Learned estimates of DFT results for known or invented materials.

Q: What does ML-r2SCAN+rVV10 with HSE06 band edges give for Al on Cu's site in CuAl2AsSe2 (space group I-4m2) (in the growth that favours it most) (remark: further charges may be stable)?
A: The defect formation energy E^f for a mid-gap Fermi level is 1.33 eV.

Task: estimate the ML-r2SCAN with HSE06 band edges result for the O(i) defect in AgSbO2 (space group #15) (under the most favorable growth conditions for the defect) (remark: further charges may be stable).
Answer: defect formation energy E^f for a mid-gap Fermi level 0.89 eV

Task: estimate the ML-r2SCAN with HSE06 band edges result for the As(Se) defect in HgPdSeO6 (space group #163) (under the most favorable growth conditions for the defect) (remark: further charges may be stable).
Answer: defect formation energy E^f for a mid-gap Fermi level 0.90 eV

Q: What does ML-r2SCAN with HSE06 band edges give for the O(P) defect in SrGe2P2 (space group #105) (under the most favorable growth conditions for the defect) (remark: further charges may be stable)?
A: The defect formation energy E^f for a mid-gap Fermi level is 2.10 eV.

Q: What does ML-r2SCAN with HSE06 band edges give for the H(i) defect in baria (space group #225) (under the most favorable growth conditions for the defect) (remark: further charges may be stable)?
A: The defect formation energy E^f for a mid-gap Fermi level is 0.43 eV.

Q: What does ML-r2SCAN+rVV10 with HSE06 band edges give for the As(Se) defect in hafnium(IV) selenide (space group #164) (under the most favorable growth conditions for the defect) (remark: further charges may be stable)?
A: The defect formation energy E^f for a mid-gap Fermi level is 0.92 eV.

Task: estimate the ML-r2SCAN with HSE06 band edges result for the H(i) defect in CaBi6V4O20 (space group #2) (under the most favorable growth conditions for the defect) (remark: further charges may be stable).
Answer: defect formation energy E^f for a mid-gap Fermi level 0.14 eV

Q: What does ML-r2SCAN with HSE06 band edges give for the Sb(Te) defect in iron ditelluride (space group #58) (under the most favorable growth conditions for the defect) (remark: further charges may be stable)?
A: The defect formation energy E^f for a mid-gap Fermi level is 0.38 eV.

Task: estimate the ML-r2SCAN with HSE06 band edges result for the N(i) defect in post-aragonite barium carbonate (under the most favorable growth conditions for the defect) (remark: further charges may be stable).
Answer: defect formation energy E^f for a mid-gap Fermi level 4.38 eV

Q: What does ML-r2SCAN with HSE06 band edges give for the N(O) defect in Sr6YRh(BO3)6 (space group #148) (under the most favorable growth conditions for the defect) (remark: further charges may be stable)?
A: The defect formation energy E^f for a mid-gap Fermi level is 3.40 eV.

Task: estimate the ML-r2SCAN+rVV10 with HSE06 band edges result for the Ba(Sr) defect in BaSr2As2 (space group #164) (under the most favorable growth conditions for the defect) (remark: further charges may be stable).
Answer: defect formation energy E^f for a mid-gap Fermi level 0.35 eV

Task: estimate the ML-r2SCAN with HSE06 band edges result for the Va(O) defect in Sr2InNbO6 (space group #225) (under the most favorable growth conditions for the defect) (remark: further charges may be stable).
Answer: defect formation energy E^f for a mid-gap Fermi level 0.67 eV